Neural-network predictions for possibly hypothetical materials.

[ML-HSE06 + SOC] GaAs/GaAs0.0625P0.8125Sb0.125 on InP(001) (remark: this method failed a lab check): barrier height for holes going from GaAs to GaAs0.0625P0.8125Sb0.125 = 0.0 eV